Estimated by a model fitted to DFT

ML-estimated r²SCAN+rVV10 run on tetragonal Sr2Nb5O9 (001) on hexagonal ThNi2 (10-11) finished: work of separation = 1.68 J/m²